Machine-learning estimates for possibly hypothetical materials (not first-principles results).

| Crystal | Space group | Case | Theory | Remark | Result |
|---|---|---|---|---|---|
| CaEr3Al7Pd7 | P4/nmm | - | ML-r2SCAN | - | C13 93 GPa |
| tetragonal KCsCl₄ | I4/mcm | - | ML-r2SCAN | - | vib. free energy (298 K) -55 meV per atom |
| Ba5Y3Mg3SbO15 | P-1 | - | ML-r2SCAN | - | cohesive energy 5.8 eV per atom |
| Ga (010) on a TaN-ended ε-Fe2N-structured Ta₂N (1̄21̄1) substrate | - | - | ML-r2SCAN+rVV10 | this method failed a lab check | work of adhesion (limited to the metal's work of cohesion) 2.6 J/m2 |
| monoclinic Co₂IrS₅ | C2/c | - | ML-r2SCAN+rVV10 | - | maximum atomic magnetic moment μ_max 1.0 μ_B |
| InSbSi2Se6 | P3m1 | - | ML-r2SCAN+rVV10 shifted to the HSE06 gap | - | α_direct at λ = 589 nm 6 per μm |
| monoclinic K₂Li₂IrO₄ | Cc | - | ML-r2SCAN shifted to the HSE06 gap | - | birefringence at a wavelength of 589 nm 0.5 |
| RhAs2 | P21/c | - | ML-r2SCAN | - | maximum polar-mode LO frequency ωLO 306 cm^-1 |
| Cd2IrPt9 | P4/mmm | - | ML-r2SCAN | - | spontaneous magnetization 0.05 T |
| orthorhombic PdAl₃ | Pnma | - | ML-r2SCAN | - | zero-point energy 40 meV per atom |
| Mn12Ga3Sn | Pmmm | - | ML-r2SCAN | - | predicted electronic band gap Eg with SOC included 0.0 eV |
| tetragonal MgTiRu₂ | P4/mmm | - | ML-r2SCAN | - | hyperbolic window width 0.00 eV |
| Cu (001) on a ζ-Fe2N-structured V₂C (111) substrate | - | - | ML-r2SCAN+rVV10 | this method failed a lab check | equilibrium wetting angle θeq 51 degrees |
| glassy C:H (15 at.% H, density 3.036 g/cm³) | - | - | ML-r2SCAN+rVV10 | a learned potential made the glass; the potential biases the coordination | average atomic coordination 4 |
| Sr2CaS3 | P-3m1 | - | ML-r2SCAN | - | r²SCAN energy gap without spin-orbit interaction 2.8 eV |
| tetragonal HfSiS | P4/nmm | - | ML-r2SCAN+rVV10 | - | hydrostatic bulk modulus 128 GPa |
| trigonal LaSmO₂Se | P3m1 | - | ML-r2SCAN shifted to the HSE06 gap | - | long-wavelength index of refraction 2.3 |
| rhombohedral NaAcPo₂ | R3̄m | - | ML-r2SCAN+rVV10 shifted to the HSE06 gap | - | index of refraction at 589 nm for light polarized perpendicular to the c-axis 3.3 |
| orthorhombic TaNi₂Te₂ | Pnma | - | ML-r2SCAN | - | density of states at the Fermi energy including spin-orbit interaction 0.44 per eV per atom |
| Bi3AuSe5 | C2/m | - | ML-r2SCAN+rVV10 | - | shear wave velocity 1.4 km/s |
| Sr2Ca4Zn3Sb6 | P-1 | - | ML-r2SCAN + SOC | - | valence-band spin splitting Δv 0.0 meV |
| LaNF2 | Immm | neutral La vacancy, La-rich | ML-r2SCAN | - | change in total magnetization 1.1 μ_B |
| tetragonal Ir₅Mg₄Zn | P4/mmm | - | ML-r2SCAN | - | percentage of solar radiation absorbed by an opaque slab 28 % |
| rhombohedral CdGa₄P₄Te | R3m | at T = 300 K | ML-r2SCAN | - | percent of heat-carrying phonon scattering due to four-phonon processes 15 |